Machine-learning estimates, not calculations

Pm-3m VIr3(111) on C2/m TaTe2(20-1) by ML-estimated r²SCAN+rVV10 => W_sep 1.62 J/m²